Machine-learning estimates, not calculations

estimated r2SCAN meta-GGA gives migration of the As interstitial in rhombohedral LiTaO₃ (q=+5) a migration barrier of 3.13 eV.
surrogate r2SCAN meta-GGA gives C migration by the interstitial mechanism in Si3N4 (space group P63/m) (β-phase, charge +2) a migration barrier of 1 eV.
ML-predicted HSE06 hybrid DFT predicts that K migration by the interstitial mechanism in ZrO2 (space group P42/nmc) (tetragonal, charge +1) has a migration barrier of 1.66 eV.
ML-predicted r2SCAN meta-GGA predicts that diffusion of the Cu_Cd-V_Cd complex in zincblende CdTe (q=-3) has a migration barrier of 1.26 eV.
estimated r2SCAN meta-GGA predicts that migration of the Cr interstitial in rhombohedral LaAlO₃ (q=+3) has a migration barrier of 2.13 eV.
estimated r2SCAN meta-GGA gives migration of the Bi interstitial in 3C-SiC (q=+3) a migration barrier of 3.67 eV.
ML-predicted r2SCAN meta-GGA predicts that migration of the Sb interstitial in zircon-type HfSiO₄ (q=+5) has a migration barrier of 1.89 eV.
surrogate HSE06 hybrid DFT predicts that migration of the Mn interstitial in corundum Al₂O₃ (q=+2) has a migration barrier of 3.24 eV.